formula	space group	system	functional	remark	result
Co₂SrAu₃Ge₄	P-4m2	-	ML-DFT-r2SCAN	-	rigidity modulus 30.2 GPa
Sc₃RhPt₂	Cmmm	-	ML-DFT-r2SCAN	-	ħω_p (r²SCAN) 6.27 eV
Zn₃Ga₃Ag₉TePt₃	P3	-	ML-DFT-r2SCAN	-	bulk elastic modulus 108 GPa
monolayer SnSe₂ supported on VSe₂	-	-	ML-r2SCAN+rVV10	-	unrelaxed W_sep 0.25 J/m^2
MnCoOsAl	F-43m	-	ML-DFT-r2SCAN	-	bulk elastic modulus 208 GPa
a-(SiO₂)₀.₇₁₆(B₂O₃)₀.₁₃₆(ZrO₂)₀.₁₄₈	-	-	ML-r2SCAN+rVV10	a learned potential made the glass	E_form -2.95 eV atom⁻¹
SrPb$_{2}$SeS$_{2}$	#71	substitutional cerium impurity at the lead site	ML-DD-RSH-CAM	further charges may be stable	(+/0) CTL above the VBM 1.45 eV
PrN(100)/Cs₂SnCl₆(111)	-	-	ML-r2SCAN+rVV10	this method failed a lab check	ideal work of separation (W_sep) 0.44 J/m^2
Mo₃Pu₂B₄	Immm	-	ML-DFT-r2SCAN	-	bulk elastic modulus 185 GPa
monolayer ZrNCl on Rh(110)	-	-	ML-r2SCAN+rVV10 with HSE06 band edges	this method failed a lab check	Schottky barrier height for electrons 0.06 eV
In₀.₅₆₂₅Ga₀.₄₃₇₅As₀.₈₇₅P₀.₁₂₅/AlAs, pseudomorphic on InP(001)	-	-	ML-HSE06+SOC	this method failed a lab check	conduction-band edge of AlAs above that of In₀.₅₆₂₅Ga₀.₄₃₇₅As₀.₈₇₅P₀.₁₂₅ 0.58 eV
CsTbZnSe₃	Cmcm	Zr substituting for Tb (Zr_Tb)	ML-DFT-HSE06	further charges may be stable; 4f levels left out	(+/0) CTL above the VBM 2.05 eV
interface between HfOs and InP(110)	-	-	ML-DFT-r2SCAN	-	interfacial energy σ 0.67 J/m^2
TiMn₂C (001) surface	P4/nmm	-	ML-DFT (LDA)	-	specific surface energy 2.28 J/m^2
Zr4Fe7Ga6	Im-3m	-	ML-DFT-r2SCAN	-	rigidity modulus 71 GPa
Ti₃C₂N	Immm	-	ML-DFT-r2SCAN	-	rigidity modulus 212 GPa
Ra2SiSn2Cl12	P-3m1	-	ML-r2SCAN+rVV10	-	mh* 1.76 mₑ
a-Si₄Sb₅Se₈₃S₈ (at.%)	-	-	ML-r2SCAN+D3	a learned potential made the glass	E_form 0.01 eV atom⁻¹
a-(HfO₂)₀.₅₆₁(SiO₂)₀.₂₅₅(ZrO₂)₀.₁₆₃(B₂O₃)₀.₀₂	-	-	ML-r2SCAN+rVV10	a learned potential made the glass	E_form -3.46 eV atom⁻¹
Ca₂HoGaTe₅	Cmc2₁	Ca antisite on the Ho site (Ca_Ho)	ML-r2SCAN+rVV10 with HSE06 band edges	further charges may be stable; 4f levels left out	(0/-) CTL above the VBM 0.07 eV
a-(B₂O₃)₀.₄₆(Ta₂O₅)₀.₄₁(Bi₂O₃)₀.₁₃	-	-	ML-r2SCAN+rVV10	a learned potential made the glass	modulus of elasticity 63 GPa
Pt3As6O20	P21/m	-	ML-DFT-HSE06	-	predicted bandgap energy 2.65 eV
a-Co₄₄Zr₆B₁₂P₃₈ (at.%)	-	-	ML-DFT-r2SCAN	a learned potential made the glass; the modulus is about 15% above a fully relaxed glass's	modulus of elasticity 161 GPa
Fe₁₁Co₂Pt₃	Pm-3m	-	ML-DFT-r2SCAN	-	intraband plasma frequency 5.42 eV
LaMg₃Zn₁₂Co₆Ag₂	P-4m2	neutral Zn monovacancy (V_Zn), Zn-rich	ML-DFT-r2SCAN	-	formation energy 0.79 eV
CaLaPtIn2	P4/mmm	neutral Pt vacancy, Pt-rich	ML-DFT-r2SCAN	-	formation energy 2.40 eV
In0.1875Al0.8125As/In0.0625Al0.9375P on GaAs(001)	-	-	ML-HSE06+SOC	this method failed a lab check	valence-band edge of In₀.₁₈₇₅Al₀.₈₁₂₅As above that of In₀.₀₆₂₅Al₀.₉₃₇₅P 0.51 eV
In₀.₃₁₂₅Ga₀.₆₈₇₅As₀.₇₅P₀.₂₅/GaAs, pseudomorphic on GaAs(001)	-	-	ML-HSE06+SOC	this method failed a lab check	conduction-band edge of GaAs above that of In₀.₃₁₂₅Ga₀.₆₈₇₅As₀.₇₅P₀.₂₅ 0.15 eV
Cs2MgSnS4	C2	-	ML-r2SCAN, averaged at 300 K, over all directions	-	direction-averaged hole mass 2.70 mₑ
ordered ZnSn₀.₅Si₀.₅N₂ (10-1) surface	P2₁	from the bulk band edges	ML-DFT-r2SCAN	-	IP 5.75 eV
interface between PtZn and GaN(0001)	-	-	ML-DFT-r2SCAN	-	interfacial energy σ 1.39 J/m^2
LaB₃O₆	P-4	-	ML-DFT-r2SCAN	-	ΔEf -2.96 eV atom⁻¹